Estimated by a model fitted to DFT

surrogate HSE06 predicts that a nearest-neighbor pair of the Hf vacancy and B at a Hf site in m-HfO2 has a neutral complex dissociation energy of 1.34 eV.